Surrogate-model predictions

crystal & functional & remark & work of separation [J m⁻²] \\
\hline
α-Ga(100) covered by face-centered cubic Au(110) & surrogate r²SCAN+rVV10 & - & 2.06 \\
face-centered cubic Pb(100) covered by MgCu2-type YNi$_2$(111) & surrogate r²SCAN+rVV10 & - & 2.26 \\
cubic YPd$_3$(100) covered by face-centered cubic Au(100) & surrogate r²SCAN+rVV10 & - & 3.56 \\
N-terminated tungsten carbide-structured TaN(10$\bar{1}$2)–RuAl(110) interface & surrogate r²SCAN+rVV10 & this method has passed no lab check, and failed one on pairs that react & 2.79 \\
hexagonal Ta$_5$N$_6$(0001) covered by cubic LaB$_6$(111) & surrogate r²SCAN+rVV10 & - & 2.11 \\
Im-3m Ta(100) on I4/m Ti5Se4(100) & surrogate r²SCAN+rVV10 & - & 2.34 \\
monoclinic TiO(20$\bar{1}$) covered by cubic TiN(100) & surrogate r²SCAN+rVV10 & - & 3.38 \\
hexagonal Li$_3$As(0001) covered by trigonal PtSe$_2$(0001) & surrogate r²SCAN+rVV10 & this method failed a lab check: work of separation & 0.57 \\
cubic SiC$_2$N$_4$(111) covered by hexagonal ZrB$_2$(10$\bar{1}$1) & surrogate r²SCAN+rVV10 & this method failed a lab check: work of separation & 1.85 \\
Fd-3m LuRh2(100) on Pnma TiSi(110) & surrogate r²SCAN+rVV10 & - & 3.71 \\
P4/mmm MnPd(101) on I-42d CaGeN2(001) & surrogate r²SCAN+rVV10 & this method failed a lab check: work of separation & 2.36 \\
Pm-3m SrHg(100) on Fd-3m ZnAl2O4(100) & surrogate r²SCAN+rVV10 & this method failed a lab check: work of separation & 2.87 \\
monoclinic HfZrO$_4$(001) [ferroelectric hafnia (100)] covered by orthorhombic Nb$_3$B$_4$(001) & surrogate r²SCAN+rVV10 & this method failed a lab check: work of separation & 2.47 \\
I4/mmm Rb2CaH4(001) on P-3m1 MgCl2(0001) & surrogate r²SCAN+rVV10 & - & 0.14 \\
cubic ScSe(100) covered by face-centered cubic Pt(111) & surrogate r²SCAN+rVV10 & - & 3.18 \\
trigonal SrZn$_2$As$_2$(0001) covered by hexagonal SrAgP(0001) & surrogate r²SCAN+rVV10 & - & 1.16 \\